crystal  space group  method  compression modulus [GPa]
tetragonal MgVNiAs4  I4/mmm, #139  ML-DFT (r2SCAN)  93